Values estimated by a neural network for possibly hypothetical materials (not calculations):

Q: What does ML-r2SCAN give for MgZnCdNiC$_{4}$O$_{12}$ in C2/m?
A: The hole Frohlich coupling is 5.7.